* ScGa2Si2 (I4/mmm, tetragonal): ML-DFT (r2SCAN) F_vib including zero-point energy at 200 K 16.6 meV/atom
* Rb7SrY2B15O30 (R32, rhombohedral): ML-DFT (r2SCAN) Debye temperature 301 K
* Pt3Ni (Pm-3n, cubic): ML-DFT (r2SCAN) Im ε_inter at ħω = 1.25 eV 43.0
* Ca3MoO6 (R-3, rhombohedral): ML-r²SCAN with spin–orbit coupling spin splitting of the valence band 0.00 meV